Surrogate-model predictions

Q: What does ML-estimated HSE06 give for Lu occupying one Hf site and the C interstitial side by side in monoclinic HfO2 (space group P21/c)?
A: The complex binding energy for total charge -2 is 0.02 eV.

Q: What does ML-estimated HSE06 give for substitutional scandium on the silicon sublattice beside gallium at a silicon site in silicon?
A: The binding energy for Ga_Si(-1) + Sc_Si(0) → Ga_Si–Sc_Si(-1) is 0.47 eV.

Q: What does ML-predicted HSE06 give for an aluminum substitutional on silicon complexed with vanadium in an interstitial position in alpha-quartz SiO2?
A: The binding energy of the complex (neutral pair from neutral constituents, energy cost of separating the pair) is 5.62 eV.

Q: What does ML-estimated HSE06 give for C at an O site next to an extra, interstitial Cu atom in bixbyite In2O3?
A: The binding energy for E_F pinned at the host's own trapped hole's level is -3.65 eV.

Q: What does estimated HSE06 give for the nearest-neighbour configuration of interstitial Na and a single Al atom replacing Ti in rutile TiO2?
A: The pair binding energy for a Fermi level at the host's own trapped hole's level is 0.07 eV.

Q: What does surrogate HSE06 give for manganese replacing a gallium atom paired with sulfur at a nitrogen site in wurtzite GaN?
A: The association energy for Mn_Ga(0) + S_N(+1) → Mn_Ga–S_N(+1) is 0.48 eV.

Q: What does ML-predicted HSE06 give for the V_P-Ga_i pair in zinc-blende GaP?
A: The binding energy (positive if they attract) (v_P(0) + Ga_i(+1) → v_P–Ga_i(+1)) is 2.54 eV.

Task: estimate the ML-predicted HSE06 result for the Mo_Ga-Nb_Ga complex in beta-Ga2O3.
Answer: binding energy for Mo_Ga(+1) + Nb_Ga(+2) → Mo_Ga–Nb_Ga(+3) -0.58 eV